Crystal  Symmetry  Functional  Remark  Result
Fm-3m NaF(100) on P-43m Cu3VS4(110)  -  ML-r²SCAN+rVV10 with HSE06 band edges  -  ΔE_v (NaF relative to Cu3VS4) -4.28 eV
VGe2 contact to Si(110)  -  ML-r²SCAN with HSE06 band edges  this method failed a lab check  φ_Bn 0.51 eV
Cu2SnS2  Pm, monoclinic  ML-r²SCAN+rVV10  -  average LTC at 300 K excluding isotope scattering, from r2SCAN Boltzmann transport calculations 0.82 W/mK
amorphous As11Sb63Te16S10 (at.%)  -  ML-r²SCAN+rVV10  a learned potential made the glass  formation energy per atom (E_form) 0.05 eV/atom